Estimates for ideal, clean interfaces

the YB2(10-11)/Ti2GaN(0001) interface was studied in surrogate r2SCAN+rVV10, where its work of separation equals 3.66 J m⁻².

the cubic NbN(100)/Bi3Se4(0001) interface was studied in surrogate r2SCAN+rVV10, where its work of separation equals 1.2 J m⁻².

the Nb2Se(001)/Ho(10-11) interface was studied in surrogate r2SCAN+rVV10, where its work of separation equals 2.21 J m⁻².

Within surrogate r2SCAN+rVV10, P63mc MoN(10-10) on R-3m SrCN2(01-12) (remark: this method failed a lab check: work of separation) is found to have a work of separation of 1.58 J m⁻².

P63/mmc Mg(0001) on R-3m Ti8C5(0001) was studied in surrogate r2SCAN+rVV10, where its work of separation equals 3.08 J m⁻².

Within surrogate r2SCAN+rVV10, P63/mmc Ti2AlC(0001) on R-3m RbHoS2(11-20) (remark: this method failed a lab check: work of separation) is found to have a work of separation of 1.75 J m⁻².

Within surrogate r2SCAN+rVV10, the Ba2HfS4(001)/SrF2(111) interface is found to have a work of separation of 0.43 J m⁻².

V(110) on B-ended AlB2(0001) (aluminium diboride structure) was studied in surrogate r2SCAN+rVV10 (remark: this method has passed no lab check, and failed one on pairs that react), where its work of separation equals 5.61 J m⁻².

Within surrogate r2SCAN+rVV10, the Sn(101)/MoB(001) interface is found to have a work of separation of 2.26 J m⁻².

Fm-3m Co2FeSi(111) on I4/mcm AgAuF4(112) was studied in surrogate r2SCAN+rVV10 (remark: this method failed a lab check: work of separation), where its work of separation equals 2.95 J m⁻².

Ir(001) bonded to N-terminated ε-TaN-type TaN(11−21) was studied in surrogate r2SCAN+rVV10 (remark: this method has passed no lab check, and failed one on pairs that react), where its work of separation equals 4.13 J m⁻².

the Ta(110)/SrIn2P2(10-10) interface was studied in surrogate r2SCAN+rVV10 (remark: this method failed a lab check: work of separation), where its work of separation equals 2.14 J m⁻².

Within surrogate r2SCAN+rVV10, the TiGa3(001)/Ti5Si3(10-10) interface is found to have a work of separation of 3.61 J m⁻².

Within surrogate r2SCAN+rVV10, the Yb(111)/Ta3B2(100) interface is found to have a work of separation of 2.45 J m⁻².

the Zr2Si(001)/hexagonal MoS2(0001) interface was studied in surrogate r2SCAN+rVV10 (remark: this method failed a lab check: work of separation), where its work of separation equals 1.98 J m⁻².

the MgAu(100)/Sc2Si2O7(110) interface was studied in surrogate r2SCAN+rVV10 (remark: this method failed a lab check: work of separation), where its work of separation equals 1.22 J m⁻².

Within surrogate r2SCAN+rVV10, the TaSi2(0001)/HoN(100) interface (remark: this method failed a lab check: work of separation) is found to have a work of separation of 2.13 J m⁻².

Within surrogate r2SCAN+rVV10, the PtCoO2(0001)/NbO(100) interface is found to have a work of separation of 6.25 J m⁻².

Within surrogate r2SCAN+rVV10, the TaIr3(100)/Cu3Au(111) interface is found to have a work of separation of 4.06 J m⁻².

the Nb5B6(010)/ε-GaSe(0001) interface was studied in surrogate r2SCAN+rVV10 (remark: this method failed a lab check: work of separation), where its work of separation equals 1.59 J m⁻².

the Zr3AlN(021)/PtAl(100) interface was studied in surrogate r2SCAN+rVV10, where its work of separation equals 3.47 J m⁻².

Within surrogate r2SCAN+rVV10, the OsAl2(110)/CdUO4(010) interface is found to have a work of separation of 1.43 J m⁻².

Within surrogate r2SCAN+rVV10, Cmcm Nb2B3(010) on Fm-3m PtIn2(111) is found to have a work of separation of 2.61 J m⁻².

Ni(111) bonded to Ga-terminated Ti2GaC(0001) was studied in surrogate r2SCAN+rVV10 (remark: this method has passed no lab check, and failed one on pairs that react), where its work of separation equals 4.27 J m⁻².